Estimated by a model fitted to DFT

Compound & System & Functional & Neutral binding energy [eV] \\
\hline
monoclinic HfO2 & single Re atom replacing Hf next to one F atom in an interstitial position & ML-predicted HSE06 & 2.76 \\